Approximate values: calculated results with some random noise added.

For the valence-band offset (Ca0.5Pb0.5TiO3 minus BaZr0.5Ti0.5O3) of the CaxPb1−xTiO3 (x = 0.5)–BaZrxTi1−xO3 (x = 0.5) heterointerface on CaHfO3(001), approximate dielectric-dependent hybrid+SOC yields 1.46 eV.
The approximate HSE06+SOC data give the valence-band offset (CdTe minus Hg0.125Mg0.875Te) for the CdTe–HgxMg1−xTe (x = 0.125) heterointerface on CdTe(001) as 0.55 eV.
As for the GaAs–Al0.25Ga0.75As0.4375P0.5625 heterointerface on GaAs(110), the valence-band offset (GaAs minus Al0.25Ga0.75As0.4375P0.5625) with approximate HSE06+SOC comes out at about 0.30 eV.
Evaluating the valence-band offset (In0.6875Al0.3125As minus In0.8125Ga0.1875As0.8125P0.1875) for the InxAl1−xAs (x = 0.6875)–In0.8125Ga0.1875As0.8125P0.1875 heterointerface on In0.6875Ga0.3125As(001) with approximate HSE06+SOC gives about 0.0 eV.
At the approximate HSE06+SOC level, the valence-band offset (In0.1875Al0.8125As0.375P0.625 minus In0.125Ga0.875As) for the In0.1875Al0.8125As0.375P0.625–InxGa1−xAs (x = 0.125) heterointerface on In0.125Ga0.875As(001) is -0.59 eV.
Q: What is the approximate dielectric-dependent hybrid+SOC valence-band offset (KTaO3 minus KTa0.25Sb0.75O3) for the KTaO3–KTaxSb1−xO3 (x = 0.25) heterointerface on KTaO3(001)? A: 0.2 eV.
